At the ML-DFT-r2SCAN level, Y2MgAu4Zn3 (space group #115) shows a density of states at the Fermi level of 0.505 per eV per atom.
At the ML-r²SCAN+U level, Zn8Fe2O5(VO4)4 (space group C2) shows an average sound velocity of 3.30 km s⁻¹.
According to ML-r²SCAN+rVV10 with HSE06 band edges, Zn replacing Mg in Sr2MgAs2 (space group #36) (remark: further charges may be stable) has a (0/-) thermodynamic transition level below the conduction band edge of 0.01 eV.
At the ML-DFT-r2SCAN level, Mg3ScRhO6 (space group #167) (evaluated at temperature T = 300 K) shows a constant-volume heat capacity of 3.03 MJ/(m³ K).
At the ML-DFT-r2SCAN level, the (1 1 2) Pd2P2S7 surface (space group #15) shows an estimated energy gap at the surface of 1.24 eV.
According to ML-HSEsol, Mg3CdTeSe3 (space group #8) has a magnetic moment per atom of 0.000 Bohr magnetons per atom.
According to ML-HSE06+SOC, the In0.5625Al0.1875Ga0.25As0.5P0.5/Zn0.4375Cd0.0625Mg0.5S0.25Se0.5Te0.25 heterojunction, (110) orientation, at the in-plane lattice constant of InP has an estimated band gap of In0.5625Al0.1875Ga0.25As0.5P0.5 of 1.21 eV.
At the ML-HSEsol level, Ag4BiNi7In4Te16 (space group I-4) shows an atomic volume of 27.3 Å³/atom.